Rough figures, taken from calculations and perturbed at random.

The approximate r2SCAN result for the [0 0 1] migration barrier of C interstitial migration in polar orthorhombic hafnium(IV) oxide (2- charge state) is 1.40 eV.
Approximate r2SCAN [0 0 1] migration barrier for Zn interstitial migration in β-trisilicon tetranitride (neutral charge state): 0.65 eV.
For Ga interstitial migration in α-quartz germanium(IV) oxide (3+ charge state), the [0 0 1] migration barrier at the approximate HSE06 level of theory is about 0.09 eV.
The migration barrier for 3D diffusion that approximate HSE06 assigns to Br interstitial migration in gallium monophosphide (1- charge state) (remark: The lowest form's or the saddle's largest moves, in the smaller cell and then in HSE06, add up to over 0.8 Å, so HSE06's value is less sure) is 0.99 eV.
Approximate HSE06 migration energy in the (0 0 1) plane for Ca migration by the vacancy mechanism in Al2O3 (R-3c, corundum, on Al's site, paired with a vacancy of Al, charge -4) (remark: 2 of the search's elastic bands or relaxations gave no result, which could hide a lower path; The guest and the vacancy have formal charges of one sign, so they may repel, and be kept together only by the definition): about 2.27 eV.
The approximate r2SCAN result for the migration energy in the (0 0 1) plane of vacancy-mediated Mo diffusion on the Ta sublattice in WC-type tantalum(III) nitride is 3.46 eV.
Our approximate r2SCAN estimate of the migration energy in the (0 0 1) plane for Au interstitial migration in 4H-carborundum (1- charge state) is 1.6 eV.
Estimated migration barrier for 3D diffusion for vacancy-mediated N diffusion on the P sublattice in indium monophosphide (1- charge state) (approximate HSE06): about 2.12 eV.
Modelling Cl interstitial migration in zircon-type hafnium(IV) silicate (1+ charge state) (remark: The lowest form's or the saddle's largest moves, in the smaller cell and then in HSE06, add up to over 0.8 Å, so HSE06's value is less sure) with approximate HSE06, one finds that the [0 0 1] migration barrier is 0.35 eV.
For the migration energy in the (0 0 1) plane for vacancy-mediated C diffusion on the N sublattice in aluminium nitride (2+ charge state), the approximate HSE06 value is 3.74 eV.
The migration barrier for 3D diffusion obtained with approximate HSE06 for P interstitial migration in cadmium(II) telluride (1+ charge state) (remark: At the highest saddle the closed shell isn't the lowest electronic state) is 0.98 eV.
When In interstitial migration in fluorite-type calcium difluoride (1+ charge state) (remark: r2SCAN's barrier changed by -0.34 eV from the smaller supercell to the larger, so it may not be converged in the cell's size) is treated with approximate HSE06, the migration barrier for 3D diffusion is about 1.48 eV.
For a system consisting of Zn migration by the vacancy mechanism in GaSb (F-43m, zinc-blende, on Ga's site, paired with a vacancy of Ga, charge -4) (remark: The guest and the vacancy have formal charges of one sign, so they may repel, and be kept together only by the definition), the approximate r2SCAN migration barrier for 3D diffusion is 2.1 eV.
What does approximate r2SCAN give for the [0 0 1] migration barrier of Pd interstitial migration in zircon-type hafnium(IV) silicate (2+ charge state)? 1.99 eV.
Using approximate HSE06, we find that the migration barrier for 3D diffusion for Ar interstitial migration in germanium (neutral charge state) is about 1.4 eV.
The approximate HSE06 prediction for the migration barrier for 3D diffusion of Ta interstitial migration in gallium monophosphide (neutral charge state, unpaired electrons: 1) (remark: The search reached its limit of time before it had tried every likely hop, so a lower path is likelier than usual; If the spin changes on the way, to 3 unpaired electrons, the barrier in r2SCAN could be as low as 1.66 eV; If the spin changes on the way, to 3 unpaired electrons, the barrier in HSE06 could be as low as 1.70 eV) is 2.08 eV.
